nickel ditelluride/1L gallium selenide by ML-r2SCAN+rVV10 => energy per unit area to separate the interface into unrelaxed slabs 0.26 J m⁻²
gold(100)/1L platinum ditelluride by ML-r2SCAN+rVV10 => energy per unit area to separate the interface into unrelaxed slabs 1.06 J m⁻²
nickel(100)/1L titanium trisulfide by ML-r2SCAN+rVV10 => energy per unit area to separate the interface into unrelaxed slabs 3.44 J m⁻²
iridium(111)/1L titanium trisulfide by ML-r2SCAN+rVV10 => energy per unit area to separate the interface into unrelaxed slabs 2.11 J m⁻²
ruthenium(10-10)/1L hafnium disulfide by ML-r2SCAN+rVV10 => energy per unit area to separate the interface into unrelaxed slabs 2.10 J m⁻²
Ta2Se/1L MoSi2N4 by ML-r2SCAN+rVV10 => energy per unit area to separate the interface into unrelaxed slabs 0.34 J m⁻²
silver(100)/1L germanium selenide by ML-r2SCAN+rVV10 => energy per unit area to separate the interface into unrelaxed slabs 0.91 J m⁻²
rhenium(10-10)/1L molybdenum ditelluride by ML-r2SCAN+rVV10 => energy per unit area to separate the interface into unrelaxed slabs 1.61 J m⁻²
monolayer BiOCl on Pd(100) by ML-r2SCAN+rVV10 => energy per unit area to separate the interface into unrelaxed slabs 0.77 J m⁻²
monolayer arsenene on Au(100) by ML-r2SCAN+rVV10 => energy per unit area to separate the interface into unrelaxed slabs 0.96 J m⁻²
lead(100)/1L α-In2Se3 (octahedral indium down) by ML-r2SCAN+rVV10 => energy per unit area to separate the interface into unrelaxed slabs 0.48 J m⁻²
scandium(10-10)/1L arsenene by ML-r2SCAN+rVV10 => energy per unit area to separate the interface into unrelaxed slabs 5.82 J m⁻²